Approximate values: calculated results with some random noise added.

Result for aluminum substituting for hafnium next to tantalum substituting for hafnium in o-hafnia (Pca21, No. 29), approximate PBE0 level, transition level above valence band (-1/-2): about 5.51 eV.
Estimated binding energy (positive if they attract) (Bi_Si(+1) + Sn_Si(0) → Bi_Si–Sn_Si(+1)) for a substitutional bismuth atom next to a substitutional tin atom in diamond cubic silicon (approximate DFT-r2SCAN): 0.08 eV.
Approximate DFT-HSE06 predicts the binding energy (positive if they attract) (between neutral defects) for hafnium substituting for zirconium next to the oxygen self-interstitial in monoclinic zirconium dioxide to be -0.32 eV.
For carbon substituting for oxygen next to yttrium substituting for hafnium in monoclinic hafnia (remark: C_O–Y_Hf(+5) has rearranged away from the named sites; C_O–Y_Hf(+5) may not be converged), we find the approximate DFT-HSE06 metastable transition level above valence band (+5/+4) to be about 3.19 eV.
The predicted shift of the electron barrier for sample 7 of silicon contacted by amorphous Ti0.50Si0.50 with the Si atom at site 4 of plane 2 (adjacent to 1 Ti and 4 Si) replaced by B, using approximate r²SCAN (Ansatz, unrelaxed, k points: 4), is about 0.20 eV.
What does approximate r²SCAN+rVV10 with HSE06 band edges give for the hole barrier from the lower sheet into the upper of PbBi2Te4 on Bi2Te3 (remark: this method failed a lab check: barrier for holes)? -0.11 eV.
For the segregation energy from the bulk for sample 1 of Si0.5Ge0.5 contacted by amorphous Ni0.50(Si,Ge)0.50 with the Si atom at site 1 of plane 3 (adjacent to 2 Ge and 2 Si) replaced by Ga, the approximate r²SCAN (Ansatz, on VASP's structure) value is about -0.22 eV.
The approximate DFT-HSE06 transition level above valence band (0/-1) for phosphorus substituting for sulfur next to a missing molybdenum atom in molybdenite (molybdenum disulphide) (P63/mmc, No. 194) (remark: P_S–v_Mo(0) can rearrange into a lower defect; P_S–v_Mo(-1) can rearrange into a lower defect; P_S–v_Mo can rearrange into a lower defect) is 0.3 eV.
The approximate PBE0 value of the transition level below conduction band (0/-2) for a vacancy of F next to interstitial H in CaF2 (Fm-3m) (remark: the atom fills the vacancy; at or just beyond a band edge in HSE06) is 0.7 eV.
Next is the gallium dopant replacing silicon at site 1 of atomic plane 4 (coordinated by 4 Si) at the interface between silicon and amorphous Ti0.50Si0.50, sample 6, where approximate r²SCAN (VASP, relaxed, k points: 4) puts the shift of the electron barrier at 0.7 eV.
Modelling aluminum substituting for gallium next to beryllium substituting for gallium in wurtzite gallium nitride (P63mc, No. 186) with approximate DFT-HSE06, one finds that the binding energy (positive if they attract) (between neutral defects) is 0.10 eV.
Going by approximate DFT-r2SCAN, the segregation energy at the deepest site for Au with In in solid solution (550 K) should be about -0.2 eV.
Evaluating the free energy of segregation to grain boundaries for Cd in Ta at 550 K with approximate DFT-r2SCAN gives about -0.2 eV.
With the approximate DFT-r2SCAN functional, the segregation energy (from the interior of Ge) for sulfur occupying Ge or Si lattice sites at the interface of germanium on (001)-oriented silicon (1.69×10¹⁴ per cm²) works out to about -0.1 eV.
With exchange and correlation described by approximate DFT-HSE06, the migration barrier (in all three dimensions) for interstitial tin diffusion in zinc-blende gallium antimonide (2+ charge state) is about 1.41 eV.
When boron substituting for magnesium next to a missing magnesium atom in magnesium oxide (MgO) (Fm-3m, No. 225) is treated with approximate DFT-r2SCAN, the transition level above valence band (+1/0) is about -0.37 eV.
With exchange and correlation described by approximate DFT-r2SCAN, the segregation energy at the deepest site for Rh in Au at 550 K is -0.24 eV.
